Machine-learning estimates, not calculations

ML-HSE06 predicts that the complex formed by substitutional rhenium on the hafnium site and cobalt at an interstitial site (Re(Hf)–Co(i)) in monoclinic HfO2 has a complex binding energy (> 0 is attractive) for Re(Hf)[-] + Co(i)[0] -> (Re(Hf)-Co(i))[-] of 0.88 eV.
ML-HSE06 gives interstitial C next to interstitial Na in 4H-SiC [P63mc] a complex binding energy (> 0 is attractive) for Fermi level in the middle of the gap of 0.61 eV.
ML-predicted HSE06 predicts that the complex formed by substitutional silver on the zinc site and substitutional manganese on the zinc site (Ag(Zn)–Mn(Zn)) in B4 OZn has a complex binding energy (> 0 is attractive) for Ag(Zn)[0] + Mn(Zn)[0] -> (Ag(Zn)-Mn(Zn))[0] of 0.59 eV.
surrogate HSE06 predicts that the complex formed by oxygen on a lattice site and platinum on a lattice site (O(C)–Pt(C)) in cubic diamond (C) has a complex binding energy (> 0 is attractive) for Fermi level at the valence band maximum of 2.28 eV.
ML-HSE06 gives the complex formed by substitutional niobium on the zirconium site and substitutional titanium on the zirconium site (Nb(Zr)–Ti(Zr)) in monoclinic O2Zr [P21/c] a complex binding energy (> 0 is attractive) for Nb(Zr)[+] + Ti(Zr)[-] -> (Nb(Zr)-Ti(Zr))[0] of 0.28 eV.
ML-HSE06 predicts that B on Hf's site next to W on Hf's site in HfZrO4 [Pc] (an ordered alloy) has a complex binding energy (> 0 is attractive) for neutral pair from neutral constituents of 2.89 eV.
ML-predicted HSE06 gives the complex formed by substitutional fluorine on the sulfur site and substitutional lithium on the molybdenum site (F(S)–Li(Mo)) in 2H-MoS2 (remark: shallow levels aren't counted) a trap level E_t − E_v (-/2-) of 0.68 eV.
surrogate HSE06 gives the complex formed by substitutional barium on the gallium site and substitutional indium on the gallium site (Ba(Ga)–In(Ga)) in alpha-GaN a complex binding energy (> 0 is attractive) for Ba(Ga)[0] + In(Ga)[0] -> (Ba(Ga)-In(Ga))[0] of 0.03 eV.
ML-estimated HSE06 predicts that As on Si's site next to P on O's site in alpha-quartz SiO2 [P3221] has a complex binding energy (> 0 is attractive) for As(Si)[+] + P(O)[3+] -> (As(Si)-P(O))[4+] of -0.25 eV.
ML-estimated r2SCAN gives interstitial hafnium (Hf(i)) diffusion in cuprite Cu2O (2+ charge state) a migration barrier of 0.97 eV.
surrogate HSE06 predicts that the complex formed by substitutional aluminum on the boron site and substitutional germanium on the boron site (Al(B)–Ge(B)) in hexagonal BN has a complex binding energy (> 0 is attractive) for Al(B)[0] + Ge(B)[+] -> (Al(B)-Ge(B))[+] of 0.07 eV.
ML-predicted r2SCAN predicts that vacancy-mediated iodine diffusion on the oxygen sublattice in θ-Al2O3 (1- charge state) has a migration barrier of 4.74 eV.
ML-predicted HSE06 gives the complex formed by substitutional tungsten on the scandium site and chromium at an interstitial site (W(Sc)–Cr(i)) in cubic O3Sc2 a complex binding energy (> 0 is attractive) for W(Sc)[3+] + Cr(i)[2+] -> (W(Sc)-Cr(i))[5+] of -1.17 eV.
ML-estimated HSE06 gives P on O's site next to Re on Ga's site in beta-Ga2O3 [C2/m] a complex binding energy (> 0 is attractive) for Fermi level at the host's own trapped hole's level of -4.4 eV.
ML-HSE06 gives the complex formed by substitutional barium on the indium site and substitutional tellurium on the phosphorus site (Ba(In)–Te(P)) in cubic InP [F-43m] a complex binding energy (> 0 is attractive) for Ba(In)[0] + Te(P)[+] -> (Ba(In)-Te(P))[+] of 0.19 eV.
ML-predicted HSE06 predicts that the complex formed by substitutional indium on the gallium site and sodium at an interstitial site (In(Ga)–Na(i)) in zinc-blende GaP [F-43m] has a complex binding energy (> 0 is attractive) for neutral pair from neutral constituents of 0.08 eV.
ML-predicted HSE06 gives Sc on Ti's site next to Sr on Ti's site in anatase TiO2 [I41/amd] a complex binding energy (> 0 is attractive) for Sc(Ti)[-] + Sr(Ti)[2-] -> (Sc(Ti)-Sr(Ti))[3-] of -0.21 eV.
surrogate HSE06 predicts that the complex formed by the silicon vacancy and beryllium at an interstitial site (V(Si)–Be(i)) in zinc-blende Si0.5Ge0.5 (ordered alloy structure) has a complex binding energy (> 0 is attractive) for V(Si)[-] + Be(i)[0] -> (V(Si)-Be(i))[-] of 2.06 eV.
ML-predicted r2SCAN gives interstitial boron (B(i)) diffusion in diamond-cubic Si (neutral charge state) a migration barrier of 0.71 eV.
surrogate HSE06 predicts that the complex formed by substitutional germanium on the aluminum site and cobalt at an interstitial site (Ge(Al)–Co(i)) in wurtzite AlN has a complex binding energy (> 0 is attractive) for neutral pair from neutral constituents of 1.74 eV.
ML-HSE06 predicts that Ca on Al's site next to In on La's site in rhombohedral LaAlO3 [R-3c] has a complex binding energy (> 0 is attractive) for Ca(Al)[+] + In(La)[0] -> (Ca(Al)-In(La))[+] of 0.74 eV.
ML-estimated HSE06 gives the complex formed by substitutional silver on the gallium site and substitutional molybdenum on the indium site (Ag(Ga)–Mo(In)) in CuAu-type In0.5Ga0.5As (ordered alloy structure) a complex binding energy (> 0 is attractive) for Ag(Ga)[2-] + Mo(In)[+] -> (Ag(Ga)-Mo(In))[-] of 0.53 eV.
ML-predicted HSE06 gives the complex formed by substitutional tin on the silicon site and the silicon vacancy (Sn(Si)–V(Si)) in β-N4Si3 [P63/m] (remark: shallow levels aren't counted) a trap level E_t − E_v (4-/6-) of 5.48 eV.
ML-estimated HSE06 predicts that the complex formed by magnesium on a lattice site and oxygen on a lattice site (Mg(Ge)–O(Ge)) in α-Ge (remark: shallow levels aren't counted) has a trap level E_t − E_v (0/-) of 0.62 eV.
estimated HSE06 gives Al on Hf's site next to Al on Si's site in HfSiO4 [I41/amd] (remark: shallow levels aren't counted) a trap level E_t − E_v (+/0) of 0.26 eV.